crystal  space group  method  estimated band gap [eV]
Zr$_5$Ni$_2$In  I4/mcm  ML-r2SCAN  0.00
Ir$_7$Pt$_9$MnSi$_7$  R3m  ML-r2SCAN  0.00
Mn$_3$Co$_6$Ge$_2$P  P-3m1  ML-r2SCAN  0.00
SnV$_2$O$_4$  I4$_1$/a  ML-r2SCAN+U  0.65
LaSc2CrO6  C2/c  ML-r2SCAN+U  3.00
Ti$_{15}$Ca  Pm-3m  ML-r2SCAN  0.00
BaPd2Ru9  P6/mmm  ML-r2SCAN  0.00
Ag$_{10}$Pd$_3$Pt$_2$Au$_5$  P4/nmm  ML-r2SCAN  0.00